ML-r2SCAN+rVV10 with HSE06 band edges predicts that Im-3m Mo (110)/Cc Cu2SiSe3 (010) (remark: this method failed a lab check) has a Schottky barrier Φ_n of 0.42 eV.